Surrogate-model predictions

Compound & Theory & Work of separation [J m-2] \\
\hline
Co2Si (100) grown on NdCd (110) & ML-predicted r²SCAN+rVV10 & 3.67 \\